Machine-learning estimates, not calculations

CuAu3(100) (Pm-3m)/LaBr3(10-10) (P6_3/m); ML-estimated r²SCAN+rVV10 (remark: this method failed a lab check: work of separation); W_sep 0.5 J/m^2
Pm-3m YMg(110) on P63/mmc Ti2GaN(0001); ML-estimated r²SCAN+rVV10; W_sep 3.1 J/m^2
VNi3(001) (I4/mmm)/K3AuO(100) (Pm-3m); ML-estimated r²SCAN+rVV10 (remark: this method failed a lab check: work of separation); W_sep 1.2 J/m^2
Pm-3m ErMg(110) on R-3m KHoS2(10-14); ML-estimated r²SCAN+rVV10 (remark: this method failed a lab check: work of separation); W_sep 1.3 J/m^2